Estimates for ideal, clean interfaces

1. monoclinic Pt₃Si (110) deposited on hexagonal Pd₂Si (11-21): ML-estimated r2SCAN+rVV10 work of separation 3.25 J/m²